{"compound": "Na3O2H (011)", "space_group": "Pnma, no. 62", "system": "from the bulk band edges", "method": "ML-r2SCAN", "ionisation energy [eV]": 3.0}
{"compound": "Ga6La4O19", "space_group": "I23, no. 197", "method": "ML-r2SCAN, quasi-harmonic to first order", "average linear CTE at 300 K (r2SCAN) [ppm/K]": 7}
{"compound": "ScLuBr2O2", "space_group": "P213, no. 198", "system": "300 K", "method": "ML-r2SCAN", "isotope-pure lattice thermal conductivity (LTC) [W m⁻¹ K⁻¹]": 1.9}
{"compound": "Si0.5625Ge0.3125Sn0.125/SiGe (Ge fraction 0.5) interface grown on Si0.5Ge0.5(001)", "method": "ML-HSE06 + SOC", "remark": "this method failed a lab check", "Ev(Si0.5625Ge0.3125Sn0.125) - Ev(Si0.5Ge0.5) [eV]": 0.2}
{"compound": "BiSiTe3", "space_group": "R-3, no. 148", "system": "F-on-Te substitution (F(Te))", "method": "ML-r2SCAN+rVV10 with HSE06 band edges", "remark": "further charges may be stable", "ε(1+/0) − Ev [eV]": 0.8}
{"compound": "InCr2Li3F9", "space_group": "R3, no. 146", "method": "ML-r2SCAN+U", "effective hole mass [m0]": 15}
{"compound": "V(110)/rhombohedral perovskite-type LaAlO3(10−10) stack", "method": "ML-r2SCAN+rVV10 with HSE06 band edges", "n-type barrier height [eV]": 1.4}
{"compound": "Ag", "space_group": "Fm-3m", "system": "dilute Bi solute", "method": "ML-r2SCAN", "heat of solution ΔH_sol from the pure element [eV]": 0.6}
{"compound": "La5Si3/α-Ga2O3(0001)", "method": "ML-r2SCAN", "interface energy [J m⁻²]": -4.4}
{"compound": "stack of two YCI monolayers", "method": "ML-r2SCAN+rVV10", "remark": "this method failed a lab check", "work of adhesion [J m⁻²]": 0.24}
{"compound": "NiGe/BP(110)", "method": "ML-r2SCAN", "interface energy [J m⁻²]": 1.7}
{"compound": "orthorhombic BaPdS2(110) on a rhombohedral RbDyS2(10-14) substrate", "method": "ML-r2SCAN+rVV10 with HSE06 band edges", "remark": "4f levels left out", "Ev(BaPdS2) - Ev(RbDyS2) [eV]": 0.6}